README: all listed values are machine-learned estimates of what the stated method would give and should not be cited as calculations or measurements. Some random noise has been added.

Using ML-HSE06, we find that the stepwise interstitial binding energy for the defect in Si made by adding one S atom in an interstitial position to the vacancy-centred BeV cluster (remark: all defects neutral) is 5.8 eV.
Result for the complex formed when interstitial B joins a single Si3V defect in Ge (Fd-3m), ML-HSE06 level, attachment energy (one extra neutral interstitial joining a neutral cluster, positive if bound): 6.5 eV.
Density functional theory with ML-HSE06 puts the complex binding energy (sum of the two neutral formation energies minus that of the neutral pair) for the Sn-on-Si substitution paired with C at a site normally held by Si at nearest-neighbour distance in Si at about 0.73 eV.
ML-HSE06 predicts the defect-pair binding energy (all species neutral, positive for attraction) for the first-neighbour pair formed by a single Be atom replacing Ge and Pd at a site normally held by Ge in SiGe, ordered as zinc blende (the real alloy is random) to be 0.4 eV.
The ML-HSE06 result for the pair binding energy (neutral charge states, negative if unbound) of a defect pair in Si (Fd-3m) with one Al atom in an interstitial position next to one Li atom in place of a host Si atom is about 4.72 eV.
The ML-HSE06 functional places the binding energy (neutral pair relative to its separate neutral parts, positive if bound) for a complex of Sr occupying one Si site and one O atom in an interstitial position at nearest-neighbour separation in silicon at 1.7 eV.
In the ML-HSE06 description of a vacancy with one P and three N on neighbouring lattice sites in Ge (Fd-3m), the total binding energy (energy released on assembling the neutral cluster from isolated neutral defects) is 7.1 eV.
When the Al2V complex in silicon after capturing the B interstitial is treated with ML-HSE06, the sequential binding energy (energy with which the preformed neutral cluster holds one further neutral interstitial) is 5.8 eV.
The ML-HSE06 prediction for the binding energy of the nearest-neighbour configuration of one Ni atom in an interstitial position and Na on the Si sublattice in SiGe, ordered as zinc blende (the real alloy is random) (remark: all defects neutral) is 2.1 eV.
For reference, the ML-HSE06 defect binding energy (pair and separate parts all uncharged, positive means bound) for SiGe (F-43m) with Ag at a site normally held by Ge sitting right next to one Co atom in place of a host Si atom is about 0.10 eV.
The table lists the ML-HSE06 incremental interstitial binding energy for the NV complex in Ge (Fd-3m) after capturing an extra N atom between lattice sites (remark: all defects neutral) as about 3.4 eV.
For reference, the ML-HSE06 trap binding energy (last interstitial only, all species neutral, positive if trapped) for the defect in germanium made by adding interstitial S to the Se4V complex is 1.5 eV.
